Machine-learning estimates, not calculations

Be on Cu's site next to Nb on Cu's site in Cu2O in Pn-3m was studied in ML-estimated HSE06, where its binding energy with the Fermi level at the valence band's top equals -0.73 eV. Within estimated HSE06, Te at an As site next to Zr replacing a Ga atom in zinc-blende GaAs in F-43m is found to have a binding energy (positive if they attract) (Fermi level at the conduction band's bottom) of -0.04 eV. Within estimated HSE06, S in place of one O atom next to a missing O atom in hexagonal La2O3 is found to have a binding energy of the complex formed via S_O(0) + v_O(0) → S_O–v_O(0) of 0.17 eV. The first-neighbour pair formed by Hf substituting for Sr and the Cu interstitial in tetragonal SrTiO3 was studied in ML-HSE06, where its neutral complex dissociation energy equals 0.38 eV. B on the C sublattice in the first coordination shell of an interstitial Cl atom in 4H-SiC was studied in ML-HSE06, where its binding energy for E_F pinned at mid-gap equals 1.45 eV. Ti replacing a Hf atom beside a Li atom occupying a Hf site in HfZrO4 in Pc (an ordered alloy) was studied in estimated HSE06, where its binding energy, neutral complex from neutral partners equals 0.36 eV. Within estimated HSE06, Lu at a site normally held by Sn as a nearest neighbour of substitutional Cl on the O site in rutile SnO2 is found to have a stabilization energy of the pair in Cl_O(+1) + Lu_Sn(0) → Cl_O–Lu_Sn(+1) of 0.68 eV. Mn at an interstitial site with a single Mn interstitial as its nearest neighbour in diamond cubic Si in Fd-3m was studied in ML-estimated HSE06, where its binding energy (positive if they attract) (Mn_i(+1) + Mn_i(+1) → Mn_i–Mn_i(+2)) equals 0.77 eV. N on the O sublattice adjacent to Be occupying one Hf site in monoclinic HfO2 in P21/c was studied in surrogate HSE06, where its defect-pair binding energy for Be_Hf(+1) + N_O(+4) → Be_Hf–N_O(+5) equals 3.62 eV. Within ML-predicted HSE06, Sc replacing a W atom next to interstitial F in bulk 2H-WSe2 is found to have a binding energy for Sc_W(-2) + F_i(-1) → Sc_W–F_i(-3) of -0.47 eV. A nearest-neighbor pair of La on the Mo site and Al replacing a Mo atom in 2H-MoS2 in P63/mmc was studied in ML-estimated HSE06, where its binding energy (positive if they attract) (Fermi level at mid-gap) equals 0.43 eV. Within surrogate HSE06, a Co_i interstitial beside Be at a Ge site in quartz-type GeO2 is found to have a binding energy (positive if they attract) (Be_Ge(0) + Co_i(+1) → Be_Ge–Co_i(+1)) of 2.86 eV. Si replacing a Ga atom next to Te at a N site in wurtzite GaN in P63mc was studied in surrogate HSE06, where its binding energy with the Fermi level at the valence band's top equals -0.79 eV. Cd on Al's site next to Si on Al's site in α-Al2O3 in R-3c was studied in ML-estimated HSE06, where its binding energy (attraction positive) for Cd_Al(+1) + Si_Al(+1) → Cd_Al–Si_Al(+2) equals -0.13 eV. A defect pair of Sr at the La position and a vanadium interstitial defect in rhombohedral perovskite lanthanum aluminum oxide was studied in estimated HSE, where its binding energy (positive if they attract) (between neutral defects) equals 4.54 eV. Within ML-HSE06, the Mo_Ga-N_i pair in β-Ga2O3 in C2/m is found to have a binding energy (positive if they attract) (Mo_Ga(+1) + N_i(-1) → Mo_Ga–N_i(0)) of 1.19 eV. Within ML-estimated HSE06, a complex of aluminum replacing a germanium atom and a carbon atom at an interstitial site in diamond-cubic Ge in Fd-3m is found to have a binding energy (positive if they attract) (Fermi level at the valence band's top) of 0.98 eV. Be on In's site next to Mg on Ga's site in InGaZnO4 in P2/m (an ordered alloy) was studied in ML-HSE06, where its binding energy associated with Be_In(0) + Mg_Ga(-1) → Be_In–Mg_Ga(-1) equals 0.24 eV. Within ML-HSE06, a defect pair of a vanadium interstitial and copper at the silicon position in low quartz (SiO₂) is found to have an E_bind for Cu_{Si}′ + vanadiumᵢ•• -> (Cu_{Si}-vanadiumᵢ)• (isolated defects minus complex) of 4.19 eV. Within ML-HSE06, an extra N atom between lattice sites adjacent to Mo substituting for Y in bixbyite Y2O3 is found to have a complex binding energy, Mo_Y(0) + N_i(-2) → Mo_Y–N_i(-2) of 1.42 eV. Interstitial Cl next to interstitial N in monoclinic ZrO2 was studied in ML-estimated HSE06, where its binding energy (positive if they attract) (Cl_i(0) + N_i(0) → Cl_i–N_i(0)) equals 1.07 eV. An As atom occupying a C site paired with a Cu interstitial in diamond was studied in ML-HSE06, where its fixed-charge binding energy for As_C(+1) + Cu_i(0) → As_C–Cu_i(+1) equals 0.18 eV. Y on B's site next to interstitial Na in BN in F-43m was studied in ML-predicted HSE06, where its binding energy, neutral complex from neutral partners equals 0.96 eV. Niobium replacing an indium atom beside germanium at an indium site in CuAu-I ordered InGaAs2 (an ordered alloy) was studied in estimated HSE06, where its binding energy (positive if they attract) (Ge_In(+1) + Nb_In(0) → Ge_In–Nb_In(+1)) equals 0.01 eV.